According to ML-DFT-r2SCAN, Ba$_3$PdCd$_3$ [Imm2] has a shear modulus of 8.5 GPa. At the ML-r²SCAN+rVV10 level, CsRbLu$_2$O$_4$ [Pc] shows a shear modulus of 24.4 GPa. According to ML-DFT-PBEsol, MoSi$_3$ [Pbcm] has a shear modulus of 129 GPa. At the ML-r²SCAN+rVV10 level, Ti5Bi7Te3As [Pc] shows a shear modulus of 37.3 GPa. At the ML-DFT-r2SCAN level, Ca$_4$YSc$_{12}$N [Cm] shows a shear modulus of 23.6 GPa. According to ML-DFT-r2SCAN, MnCo$_4$ [Cmmm] has a shear modulus of 101 GPa. At the ML-DFT-r2SCAN level, Li$_6$LaAs$_3$ [Pnma] shows a shear modulus of 34.6 GPa. At the ML-DFT-r2SCAN level, Sr$_3$TaV$_5$O$_{12}$ [P6$_3$mc] shows a shear modulus of 60 GPa. At the ML-DFT-r2SCAN level, Li$_2$CaSiTe$_4$ [I-42m] shows a shear modulus of 11.4 GPa. At the ML-DFT-r2SCAN level, Y3SrAu4Sn4 [P-43m] shows a shear modulus of 36.5 GPa. At the ML-DFT-r2SCAN level, Na$_7$Ce$_3$Co$_7$N$_{11}$ [Pm] shows a shear modulus of 32.6 GPa. According to ML-DFT-r2SCAN, Sr2MgNi4Al3 [P-4m2] has a shear modulus of 24.6 GPa.